compound; symmetry; case; theory; remark; result
ordered Mg0.4Cd0.6Se; #119; Co_{Mg}; an ML model of the study of a defect (r2SCAN+rVV10, against HSE06's band edges, with one trapped carrier's self-interaction removed); further charges may be stable; defect formation energy (DFE) with E_F at the center of the band gap, under defect-favoring growth conditions 0.19 eV
BaInAuSeO2; Cmcm; Se vacancy, in the growth that favours it most; ML-r2SCAN+rVV10 with HSE06 band edges; further charges may be stable; defect formation energy at mid-gap 1.49 eV
InS; Pnnm; Mg on In's site; an ML model of the study of a defect (r2SCAN, against HSE06's band edges); further charges may be stable; defect formation energy (DFE) with E_F at the center of the band gap, under defect-favoring growth conditions 1.40 eV
Cd2ZnTe2Se; #36; Mn_{Zn}, at the chemical potential limit most favorable to the defect; ML-r2SCAN+rVV10 with HSE06 band edges; further charges may be stable; defect formation energy at mid-gap -0.07 eV
KNpPaInNi2S6; #2; V_{S}, at the chemical potential limit most favorable to the defect; ML-r2SCAN+rVV10 with HSE06 band edges; further charges may be stable; defect formation energy at mid-gap 2.08 eV
AgGa3P2Se2; #115; Ag_{i}, at the chemical potential limit most favorable to the defect; ML-r2SCAN with HSE06 band edges; further charges may be stable; defect formation energy at mid-gap 1.32 eV
RbHfF5; #64; vanadium on the Hf site, at the chemical potential limit most favorable to the defect; ML-r2SCAN with HSE06 band edges; further charges may be stable; defect formation energy at mid-gap 0.87 eV
AgCuGa2O4; #187; Si_{Ga}, at the chemical potential limit most favorable to the defect; ML-r2SCAN with HSE06 band edges; further charges may be stable; defect formation energy at mid-gap 1.33 eV
ordered In0.125Ga0.875N; #216; Li_{i}, at the chemical potential limit most favorable to the defect; ML-r2SCAN with HSE06 band edges; further charges may be stable; defect formation energy at mid-gap 0.49 eV
SrTi2O5; Pbam; Mn on Ti's site, in the growth that favours it most; ML-r2SCAN with HSE06 band edges; further charges may be stable; defect formation energy at mid-gap 0.21 eV
Hf2TiGeO8; #82; Cr_{Hf}, at the chemical potential limit most favorable to the defect; ML-r2SCAN with HSE06 band edges; further charges may be stable; defect formation energy at mid-gap 1.45 eV
BiTa7O19; #188; N_{O}, at the chemical potential limit most favorable to the defect; ML-r2SCAN with HSE06 band edges; further charges may be stable; defect formation energy at mid-gap 2.53 eV
BeS; #216; F_{S}, at the chemical potential limit most favorable to the defect; ML-r2SCAN with HSE06 band edges; further charges may be stable; defect formation energy at mid-gap 1.48 eV
Sr3(AlO3)P; #194; Ho_{Sr}, at the chemical potential limit most favorable to the defect; ML-r2SCAN with HSE06 band edges; further charges may be stable; defect formation energy at mid-gap 0.48 eV
LiLa3SiS7; P63; Ge on S's site; an ML model of the study of a defect (r2SCAN, against HSE06's band edges); further charges may be stable; defect formation energy (DFE) with E_F at the center of the band gap, under defect-favoring growth conditions 1.91 eV
As2Se3; #12; Ga_{As}, at the chemical potential limit most favorable to the defect; ML-r2SCAN+rVV10 with HSE06 band edges; further charges may be stable; defect formation energy at mid-gap 0.21 eV